compound  space group  case  functional  remark  result
Ga12Zn12Mg9Sr2  P2/m, monoclinic  -  ML-r2SCAN  -  G-modulus 32.0 GPa
Rb10O3Br4  I4/mmm  -  ML-r2SCAN+rVV10  -  ΔH_f -1.55 eV/atom
cubic BeSe(110) covered by fcc Ni(100)  -  -  ML-r2SCAN+rVV10  this method failed a lab check  ideal work of separation (W_sep) 1.75 J/m²
rhombohedral RbLuSe2(0001)/trigonal SiO2(10-10) interface  -  -  ML-r2SCAN+rVV10 with HSE06 band edges  -  barrier height for holes going from RbLuSe2 to SiO2 5.53 eV
Ba3Al2Ge3  Cmcm  -  ML-r2SCAN  -  intraband plasma frequency 1.28 eV
solid solution of zinc in ruthenium at a temperature of 900 K  -  -  ML-r2SCAN  -  segregation free energy at grain boundaries (ΔF_seg) -0.46 eV
CdSb4Te7  P-3m1, trigonal  -  ML-HSE06  -  predicted energy gap 0.31 eV
HfO2/Pb3Ir interface  -  -  ML-r2SCAN  a learned potential made the glass  unrelaxed W_sep 0.23 J/m²
amorphous 88.9GeO2-11.1Al2O3 (mol%)  -  -  ML-r2SCAN  a learned potential made the glass  static dielectric constant ε_0 6.26
amorphous 45.6Nb2O5-29.8In2O3-12.3TiO2-12.3GeO2 (mol%)  -  -  ML-r2SCAN+rVV10  a learned potential made the glass  modulus of elasticity 85 GPa
Ag3FeCr2MnO8  P21/c, monoclinic  -  ML-HSE06  -  predicted energy gap 2.03 eV
Fe2MgRb2Ge2H10  C2/m, monoclinic  -  ML-r2SCAN  -  ε_∞ (r2SCAN) 4.91
Al2O3/Nb3Hf interface  -  -  ML-r2SCAN  a learned potential made the glass; this method failed a lab check  Φ_m,eff 3.78 eV
PbTiO3/PbSnxTi1−xO3 (x = 0.5) interface on a (001) SrZr0.5Sn0.5O3 substrate  -  -  an ML model of a dielectric-dependent hybrid + SOC  this method failed a lab check  barrier height for holes going from PbTiO3 to PbSn0.5Ti0.5O3 0.26 eV
FeNb3  Fm-3m, cubic  (110) facet  an ML model of the study of adsorption in HSE06+D4 (starting from r2SCAN's structures)  -  CO adsorption energy (HSE06+D4) -2.83 eV
PdSn2Ba6O9  C2/m, monoclinic  -  ML-r2SCAN  -  G-modulus 36.2 GPa